Estimates, from a fitted model

# ML-estimated Debye temperature [K]; ML-estimated melting temperature [kelvins]; ML-estimated Young's modulus [GPa]; ML-estimated highest phonon frequency [meV]; ML-estimated thermal conductivity [W/(cm K)]
Yb₃Sn₁₃Ir₄ = 225 1343 110 25.3 0.102
Be13Tb = 903 1915 270 106 0.488
Cu₀.₀₅ZrTe₂.₉₇Se₀.₀₃ = 185 1399 49 27.2 0.063
SrAg₂Sb₂ = 177 1140 41 19.5 0.155
HfV₂Pt₄ = 285 1944 230 30.2 0.0420
Sc2H3CS5 = 286 885 35 295 0.0227
YAgGe = 336 1752 140 26.4 0.0244
ScAu₅ = 198 1407 120 25.6 0.470
ZrGe (zirconium monogermanide) = 416 2258 190 32.8 0.162
YAgSe₂ = 215 1394 62 24.5 0.0100
Ni3IrP = 310 1410 210 52.8 0.084
BaSiAu2Se4 = 148 1084 34 51.2 0.0054
Tb2S2.82O0.18 = 290 1882 100 46.5 0.0150
La2Co7V6Au4 = 270 1389 140 39.1 0.0480
LuNb₂Sn = 223 1949 120 27.5 0.120
Cr₁.₇₂Fe₀.₂₈As = 361 1407 150 40.1 0.0268
CaPtCu = 252 1397 100 29.2 0.57
Mg₂C (magnesium methanide) = 795 1838 200 50.3 0.203
PAg = 235 983 65 49.4 0.0142
Cr15Lu3Ru2Si4 = 448 1794 220 51.1 0.051
BeTiNi₂Sb₂ = 383 1402 160 48.6 0.057
Lu₅AlSe₉ = 218 1703 72 38.3 0.0125
SrIn9Fe2 = 208 916 79 25.5 0.070
La₂Rh (space group I4/mcm) = 153 1097 36 18.2 0.0409